Surrogate-model predictions

Formula	Method	Remark	W_sep [J m-2]
film of cubic K2SiF6(111) on monoclinic Nb2O5(100)	ML-r²SCAN+rVV10	-	0.33
R-3c LaCuO3(01-12) on Amm2 BaTiO3(100)	ML-r²SCAN+rVV10	this method failed a lab check: work of separation	3.2
film of tetragonal Pb2ZrTiO6(110) [perovskite (100)] on cubic BaSnO3(100)	ML-r²SCAN+rVV10	-	2.72
film of cubic Ge(110) on orthorhombic Pb2OClF(001)	ML-r²SCAN+rVV10	-	0.77
film of tetragonal Ba2ZrO4(110) on cubic PbSe(110)	ML-r²SCAN+rVV10	-	0.76
film of orthorhombic PtGe(001) on rhombohedral InF3(01-12)	ML-r²SCAN+rVV10	this method failed a lab check: work of separation	0.69
film of tetragonal Sn(101) on orthorhombic HfSi(001)	ML-r²SCAN+rVV10	-	1.9
Im-3m Li(100) on P-3m1 SrMg2As2(10-11)	ML-r²SCAN+rVV10	this method failed a lab check: work of separation	0.78